Approximate values from a learned model (not calculations):

At the ML model of a dielectric-dependent hybrid with spin–orbit coupling level, a BiScO₃/PbSnO₃ heterostructure, pseudomorphic on KNbO₃(001) (remark: this method failed a lab check) shows a hole barrier from the first layer into the second of 0.27 eV. At the ML model of a dielectric-dependent hybrid with spin–orbit coupling level, a La₀.₅Bi₀.₅ScO₃/SrZrO₃ heterostructure, pseudomorphic on Ba₀.₅Sr₀.₅Sn₀.₂₅Ti₀.₇₅O₃(001) (remark: this method failed a lab check) shows a hole barrier from the first layer into the second of 1.31 eV.